Compound & Symmetry & Functional & Bulk modulus [GPa] \\
\hline
CsNa(OH)2 & I4/mcm & ML-r2SCAN+rVV10 & 28.4 \\
Pb3TeO6 & C2/m & ML-r2SCAN+rVV10 & 92 \\
Pd6Sn2P & P-62m & ML-DFT-r2SCAN & 154 \\
Ba2ZnSn2TeO10 & C2/m & ML-r2SCAN+rVV10 & 105 \\
Sr8Mn3RuO16 & I4/mmm & ML-r2SCAN+U & 137 \\
Ni4AgSb3 & Pm & ML-DFT-r2SCAN & 124 \\
SnMn2O6 & P42/mnm & ML-DFT-r2SCAN & 238 \\
CaLaPrY2BeS8 & Cm & ML-r2SCAN+rVV10 & 70 \\
RbEuI3 & Pm-3m & ML-r2SCAN+rVV10 & 17.9 \\
ScVSb & I4/mmm & ML-r2SCAN+rVV10 & 90 \\
Mn3In2Sb3O14 & C2/m & ML-r2SCAN+U & 175 \\
PdHg2NiO4 & P2/c & ML-DFT-r2SCAN & 110 \\